Surrogate-model predictions for known or invented materials (not first-principles results)

Cr(110) on WSi2(101) (molybdenum disilicide structure) was studied in ML-r²SCAN+rVV10 (remark: this method failed a lab check), where its W$_{sep}$ equals 4.17 J/m^2.
rhenium (0001) bonded to V-terminated vanadium aluminum carbide (0001) (211 MAX type) was studied in ML-r²SCAN+rVV10 (remark: this method failed a lab check), where its W$_{sep}$ equals 5.85 J/m^2.
Within ML-r²SCAN+rVV10, sodium (110) bonded to dimolybdenum carbide (101) (ζ-Fe2N type) (remark: this method failed a lab check) is found to have a W$_{sep}$ of 1.43 J/m^2.
cobalt (0001) bonded to disilicon dinitride oxide (110) (sinoite type) was studied in ML-r²SCAN+rVV10 (remark: this method failed a lab check), where its W$_{sep}$ equals 2.03 J/m^2.
Within ML-r²SCAN+rVV10, Cu$_3$Au (111) bonded to diniobium carbide (01−12) (anti-CdI2 type) (remark: this method failed a lab check) is found to have a W$_{sep}$ of 3.17 J/m^2.
rhodium (111) bonded to molybdenum monoboride (110) (α-MoB type) was studied in ML-r²SCAN+rVV10 (remark: this method failed a lab check), where its W$_{sep}$ equals 4.61 J/m^2.
Within ML-r²SCAN+rVV10, thallium (0001) bonded to K-terminated potassium magnesium fluoride (001) (cubic perovskite type) (remark: this method failed a lab check) is found to have a W$_{sep}$ of 0.24 J/m^2.
Within ML-r²SCAN+rVV10, nickel (111) bonded to yttrium orthoaluminate (100) (orthorhombic perovskite type) (remark: this method failed a lab check) is found to have a W$_{sep}$ of 1.52 J/m^2.
rhodium (001) bonded to magnesium gallate (001) (spinel type) was studied in ML-r²SCAN+rVV10 (remark: this method failed a lab check), where its W$_{sep}$ equals 1.28 J/m^2.
platinum (001) bonded to potassium chloride (110) (rock salt type) was studied in ML-r²SCAN+rVV10 (remark: this method failed a lab check), where its W$_{sep}$ equals 0.64 J/m^2.
Within ML-r²SCAN+rVV10, palladium (111) bonded to palladium silicide (11−21) (Fe2P type) (remark: this method failed a lab check) is found to have a W$_{sep}$ of 3.64 J/m^2.
Within ML-r²SCAN+rVV10, Bi(0001) on LaInO3(010) (orthorhombic perovskite structure) (remark: this method failed a lab check) is found to have a W$_{sep}$ of 1.33 J/m^2.